Throughout this document, values are a machine-learned model's estimates of what the named functional would produce, not calculations or measurements. Some random noise has been added.

The table lists the surrogate r2SCAN+rVV10 relaxed separation work for the tin (100)/baddeleyite-structured hafnium oxide (001) junction incorporating 3.8 atoms of boron per square nanometre (remark: this method failed a lab check: a work of adhesion's change between two substrates) as 1.10 J m-2.
Density functional theory with surrogate r2SCAN+rVV10 puts the interfacial work of separation (both surfaces relaxed, impurity retained by the one that binds it more strongly) for lithium (110) in contact with N-terminated ditantalum nitride (-12-11) across an interface containing a sheet density of 3.9e14 sulfur atoms per cm² (remark: this method has passed no lab check, and failed one on pairs that react) at about 1.9 J m-2.
Density functional theory with surrogate r2SCAN meta-GGA puts the relaxed film-substrate work of separation for indium (101) bonded to corundum-structured alumina (0001) with 3.8e14 nitrogen atoms per square centimetre in between (remark: not checked against measurements) at about 1.4 J m-2.
Entry for the chromium (110)/yttrium oxide (110) interface with sulfur at a dose of 1.3e15 cm^-2 (remark: not checked against measurements): surrogate r2SCAN meta-GGA relaxed separation work (lower of the values for leaving the impurity on the film or on the substrate) = 0.30 J m-2.
Result for a film of tin (100) on 4H-structured silicon carbide (11-20) with 3.7 atoms/nm² of oxygen at the interface (remark: not checked against measurements), surrogate r2SCAN meta-GGA level, work of separation after relaxation: 2.42 J m-2.
Entry for dimolybdenum nitride (001) coated with CuPd (110), with chlorine at 6.9 atoms per nm² at the boundary (remark: not checked against measurements): surrogate r2SCAN meta-GGA impurity-modified work of separation = about 0.3 J m-2.
For the copper (111)/B-terminated dimolybdenum boride (001) interface with an amount of manganese equivalent to 1/2 ML (remark: this method has passed no lab check, and failed one on pairs that react), the work of separation (relaxed separated slabs minus the joined interface, per unit area, with the impurity on its preferred side) expected from surrogate r2SCAN+rVV10 is about 3.9 J m-2.
In the surrogate r2SCAN+rVV10 description of the tin (100)/B-terminated hafnium diboride (0001) interface with an amount of fluorine equivalent to 0.30 ML (remark: this method has passed no lab check, and failed one on pairs that react), the relaxed separation energy per unit area is 2.2 J m-2.
For a system consisting of the CuZn (110)/zirconium nitride (001) boundary decorated with 8.5 atoms of fluorine per square nanometre (remark: not checked against measurements), the surrogate r2SCAN meta-GGA work of separation (relaxed, with the impurity staying on whichever surface gives the lower energy) is 0.48 J m-2.
